Estimates, from a fitted model

Table. ML-estimated energy gap [electron volts].
AsIrGe, 0.8
NaIn(BrO3)4, 4.8
K$_{2}$Hf$_{3}$Ag$_{3}$Bi$_{3}$S$_{13}$, 1.4
Ca3BP2.1N0.9, 1.8
TlTe$_{3}$BrCl$_{12}$, 2.9
Cs$_{2}$TeCl$_{4}$I$_{2}$, 2.0
Ba$_{4}$Sb$_{3}$Se$_{8}$Cl, 1.5
Eu$_{0.06}$Sr$_{0.94}$Cd$_{2}$Sb$_{2}$, 0.39
Ca$_{3}$BCBrO$_{2}$, 3.5
Cu0.5GePb0.4375Sr1.3125S4, 2.2
BaTa$_{3}$SnNO$_{8}$, 2.4
Hg3Li2O8Sn2, 2.8
NaSb$_{0.92}$Sc$_{0.08}$Te$_{2}$, 0.58
LaAgO$_{2}$, 3.6
La$_{3}$Ta$_{3}$Hg$_{2}$S$_{14}$, 1.6
AgPSe$_{2}$, 1.9
Rb$_{4}$BiAs$_{3}$Se$_{7}$, 1.1
Cu1.53Bi0.47O, 1.2
La$_{0.09}$Bi$_{2.91}$TcO$_{8}$, 2.3
Ba$_{0.4}$Fe$_{0.6}$CuTeF, 1.5
ScTlS$_{0.04}$Te$_{1.96}$, 0.62
RbGaGe$_{0.08}$Sn$_{1.92}$S$_{6}$, 2.7
Ba$_{2}$SiSe$_{1.88}$Te$_{0.12}$S$_{2}$, 3.0
Ba$_{3}$AlSb$_{3}$, 0.8